| crystal | symmetry | case | functional | result |
|---|---|---|---|---|
| monolayer BiOI on AuIn2(111) | - | - | ML-r2SCAN+rVV10 | unrelaxed work of separation W_sep 0.3 J m⁻² |
| KSc2Bi20Cu12O24Se10 | P4mm, no. 99 | (0 0 1) slab | an ML model of the study of adsorption in HSE06+D4 (starting from r2SCAN+rVV10's structures) | hydrogen adsorption energy E_ads at the HSE06-D4 level -0.2 eV |